Q: What does ML-r2SCAN give for the (010) face of BiILa$_4$O$_4$ in Cmmm (from the bulk band edges)?
A: The ionization energy is 3.58 eV.

Q: What does ML-r2SCAN give for Ce$_3$CuO$_6$ (cerium copper oxide) in P$\bar{1}$?
A: The electron effective mass m* is 9.7 mₑ.

Task: estimate the ML-r2SCAN+rVV10 result for BaSc$_2$S$_4$ (barium scandium sulfide) in Cmcm.
Answer: effective mass of a hole (m*$_h$) 0.92 mₑ

Q: What does ML-r2SCAN give for Mg10Co7Ge5 in P-3m1?
A: The predicted energy gap is 0.00 eV.

Q: What does ML-r2SCAN give for Sr2InRuO6 in C2/m (at 300 K)?
A: The lattice thermal conductivity κ$_{pure}$ of isotopically pure material is 3.4 W m-1 K-1.

Q: What does ML-HSE06 give for GeO$_8$Ti$_3$ in P3$_2$21?
A: The low-frequency dielectric constant is 9.5.

Q: What does ML-r2SCAN give for the (110) face of intermetallic V$_5$Ga$_3$ in I4/mcm?
A: The vacuum work function is 4.53 eV.

Task: estimate the ML-r2SCAN result for Ag2BaSnS4 in Cmc21.
Answer: predicted energy gap 1.00 eV

Task: estimate the ML-r2SCAN+rVV10 result for SrBr$_2$·6H$_2$O in P321.
Answer: effective mass of a hole (m*$_h$) 2.55 mₑ

Task: estimate the ML-r2SCAN+rVV10 result for a-SiCaAlO$_x$N$_y$ (Si:Ca:Al = 57:25:18, O:N = 60:40) (remark: a learned potential made the glass).
Answer: formation energy relative to the pure elements -2.35 eV per atom

Q: What does ML-r2SCAN+rVV10 with HSE06 band edges give for the CuZn(110)/KMgF$_3$(110) (cubic perovskite type) interface?
A: The Schottky barrier to the conduction band is 3.46 eV.

Task: estimate the ML model of the study of adsorption in HSE06 (starting from r2SCAN+rVV10's structures) result for the (21$\bar{3}$0) face of intermetallic PdRh in P6$_3$cm.
Answer: HSE06-calculated hydrogen adsorption energy ΔE_H -0.71 eV

Task: estimate the ML-r2SCAN result for CaY$_2$RhO$_6$ (calcium yttrium rhodium oxide) in P2$_1$/c.
Answer: Tr(κ$_L$)/3 of the isotopically pure material at 300 K (BTE, r2SCAN functional) 3.7 W m-1 K-1

Q: What does ML-r2SCAN on a learned potential's paths give for Cu migration by the vacancy mechanism in Cu2HgGeS4 in Pmn21 (charge: 1, path: the easiest)?
A: The migration energy ΔE$_m$ is 0.97 eV.

Q: What does ML-r2SCAN give for intermetallic Fe$_5$Cu$_4$ in I4/mmm?
A: The bulk modulus B$_0$ is 163 GPa.

Q: What does ML-r2SCAN with HSE06 band edges give for an Y$_2$In contact on Si(110) (remark: this method failed a lab check)?
A: The Schottky barrier to the conduction band is 0.35 eV.